Properties predicted by machine learning for possibly hypothetical materials (not simulated directly):

Calculations on the TiN (100) [Fm-3m]/Lu₂Si₂O₇ (110) [C2/m] interface with ML-r²SCAN+rVV10 with HSE06 band edges (remark: this method failed a lab check) yield an electron barrier of 1.65 eV.